Estimated by a model fitted to DFT

| Crystal | Space group | System | Functional | Result |
|---|---|---|---|---|
| diamond (carbon) | - | Ba_C-Ge_C complex | estimated DFT-HSE06 | binding energy Eb for Ba_C× + Ge_C× -> (Ba_C-Ge_C)× (energy cost of separating the pair) 1.91 eV |
| HfZrO4 | Pc | Cd on Zr's site next to F on O's site, an ordered alloy | ML-DFT-HSE06 | binding energy Eb for Cd_Zr′ + F_O• -> (Cd_Zr-F_O)× (energy cost of separating the pair) 0.56 eV |
| bixbyite yttrium(III) oxide | - | Si_Y-Mn_i complex | ML-predicted DFT-HSE06 | binding energy Eb for EF at the CBM (energy cost of separating the pair) 1.35 eV |
| ferroelectric orthorhombic hafnium dioxide | - | Cd_Hf-Zr_Hf complex | ML-DFT-HSE06 | binding energy Eb for Cd_Hf•• + Zr_Hf× -> (Cd_Hf-Zr_Hf)•• (energy cost of separating the pair) 0.04 eV |
| elemental silicon-I | - | Fe_i-Li_i complex | surrogate DFT-HSE06 | binding energy Eb for EF at the VBM (energy cost of separating the pair) -0.25 eV |
| beta-trisilicon tetranitride | - | C_Si-Mn_i complex | ML-DFT-HSE06 | binding energy Eb for EF at midgap (energy cost of separating the pair) 1.97 eV |
| zinc-blende InP | F-43m | Fe on In's site next to P on In's site | ML-predicted DFT-HSE06 | binding energy Eb for neutral pair from neutral constituents (energy cost of separating the pair) 0.81 eV |
| α-quartz silicon(IV) oxide | - | Cr_i-H_i complex | ML-estimated DFT-HSE06 | binding energy Eb for Cr_i× + H_i′ -> (Cr_i-H_i)′ (energy cost of separating the pair) 0.76 eV |